calcium thorium arsenide (CaTh<sub>3</sub>As<sub>4</sub>) in No. 221 was studied in ML-r2SCAN, where its predicted energy gap equals 0.00 eV.